Estimated by a model fitted to DFT

Co₂MnSi(211)/Si(111) was studied in ML-estimated r2SCAN+rVV10 (remark: this method failed a lab check: work of separation), where its work of separation W_sep equals 3.23 J m-2.
Ga(001)/NdZn(110) was studied in ML-estimated r2SCAN+rVV10, where its work of separation W_sep equals 2.1 J m-2.
Within ML-estimated r2SCAN+rVV10, Y₂C(10-14)/SrZn₂P₂(0001) (remark: this method failed a lab check: work of separation) is found to have a work of separation W_sep of 1.96 J m-2.
Within ML-estimated r2SCAN+rVV10, Pnna GeAsSe(001) on Pnma GdAlO3(100) is found to have a work of separation W_sep of 0.31 J m-2.
Zr₉S₂(001)/MgCu₂(100) was studied in ML-estimated r2SCAN+rVV10, where its work of separation W_sep equals 3.18 J m-2.
Within ML-estimated r2SCAN+rVV10, NbC(100)/Ni₃C(10-14) is found to have a work of separation W_sep of 3.43 J m-2.
Within ML-estimated r2SCAN+rVV10, BaMoO₃(110)/GdTaO₄(001) (remark: this method failed a lab check: work of separation) is found to have a work of separation W_sep of 1.68 J m-2.
Within ML-estimated r2SCAN+rVV10, Si-ended Mo₅Si₃(110) covered by Ta(110) (remark: this method has passed no lab check, and failed one on pairs that react) is found to have a work of separation W_sep of 4.51 J m-2.
P63/mmc Mg(0001) on P4/mmm MnPt(001) was studied in ML-estimated r2SCAN+rVV10, where its work of separation W_sep equals 2.83 J m-2.
V₅Si₃(100)/Sc₂Si₂O₇(010) was studied in ML-estimated r2SCAN+rVV10 (remark: this method failed a lab check: work of separation), where its work of separation W_sep equals 2.04 J m-2.
RbO(001)/Ge(100) was studied in ML-estimated r2SCAN+rVV10, where its work of separation W_sep equals 0.44 J m-2.
VIr₃(110)/Pd₃S(110) was studied in ML-estimated r2SCAN+rVV10, where its work of separation W_sep equals 4.25 J m-2.
Within ML-estimated r2SCAN+rVV10, Ir₂Si(100)/SiS₂(010) (remark: this method failed a lab check: work of separation) is found to have a work of separation W_sep of 1.36 J m-2.
Within ML-estimated r2SCAN+rVV10, Ta₂B(001)/ScSe(100) is found to have a work of separation W_sep of 1.9 J m-2.
Ti₆O(0001)/hexagonal CdSe(0001)A was studied in ML-estimated r2SCAN+rVV10 (remark: this method failed a lab check: work of separation), where its work of separation W_sep equals 2.53 J m-2.
SrAg₅(0001)/NiSb(0001) was studied in ML-estimated r2SCAN+rVV10, where its work of separation W_sep equals 2.1 J m-2.